A fitted model's guesses for materials that may not exist (not simulated directly)

formula	space group	case	functional	median free path (heat carriers) [nm]
LuSbIrO6	P-31c, #163	T = 300 K	ML-r2SCAN meta-GGA	52
Si2H6C3	P-31m, #162	T = 300 K	ML-r2SCAN meta-GGA	28.8
BaY2WTe6	P63/m	at 300 K	ML-r2SCAN meta-GGA	14.8
Sr4P2Se	Cmcm	at 300 K	ML-r2SCAN meta-GGA	12.4
PdCaTeO6	P312, #149	T = 300 K	ML-r2SCAN meta-GGA	45
Be4HfSi3Sb8	P-1, #2	T = 300 K	ML-r²SCAN+rVV10	282
Lu3SbO3	C2/m	at 300 K	ML-r2SCAN meta-GGA	12.8
Dy3FeO6	Cmc21	at 300 K	ML-r2SCAN meta-GGA	59
B2As2CSe4	P222	at 300 K	ML-r2SCAN meta-GGA	53
CoRbBr3	P63/mmc, #194	T = 300 K	ML-r²SCAN+U+rVV10	3.9
Bi2Fe3MgNa6O12	P-1, #2	T = 300 K	ML-r²SCAN+U	23.1
YCu3O2(SO3)2Cl	P21	at 300 K	ML-r2SCAN meta-GGA	4.4
Si2Se3	P-31m, #162	T = 300 K	ML-r²SCAN+rVV10	45
In2Ag2SiSe6	Cc, #9	T = 300 K	ML-r2SCAN meta-GGA	39
Yb2RaO4	C2/c, #15	T = 300 K	ML-r2SCAN meta-GGA	39
C11H14O5	P21, #4	T = 300 K	ML-r2SCAN meta-GGA	9.2
Sr2VO9As2	Cc, #9	T = 300 K	ML-r²SCAN+U	11.2
TlBiSb2S6	P21	at 300 K	ML-r2SCAN meta-GGA	14.6
BiGaO3	P-1, #2	T = 300 K	ML-r2SCAN meta-GGA	20.3
Ba2Hf7O16	R-3	at 300 K	ML-r2SCAN meta-GGA	40
Lu2VO5	P212121	at 300 K	ML-r²SCAN+U	61
In7LuLa24O48	Cm, #8	T = 300 K	ML-r2SCAN meta-GGA	70
SnSrN3	P1, #1	T = 300 K	ML-r2SCAN meta-GGA	33.6
FeCa2O3	Immm, #71	T = 300 K	ML-r²SCAN+U	25.6
Sr2SiN2F2	P-3m1, #164	T = 300 K	ML-r2SCAN meta-GGA	14.5
Nd3MgCrS7	P63	at 300 K	ML-r2SCAN meta-GGA	43
Ba4P2Se	I41/amd, #141	T = 300 K	ML-r²SCAN+rVV10	20.4
FeSn3Cl15	R-3c	at 300 K	ML-r²SCAN+U	14.5
CrMnO2	I-42d, #122	T = 300 K	ML-r²SCAN+U	55
IrSnCrO6	P42nm, #102	T = 300 K	ML-r²SCAN+U	142
MgBi2O4	P4/ncc, #130	T = 300 K	ML-r2SCAN meta-GGA	42
Zn2Mg2Sr3P4	P-3m1, #164	T = 300 K	ML-r2SCAN meta-GGA	31.4